Surrogate-model predictions

{"formula": "SiC", "sg": "F-43m", "case": "O migration by the interstitial mechanism, 3C, charge -2", "xc": "ML-r²SCAN", "migration barrier [eV]": 2.86}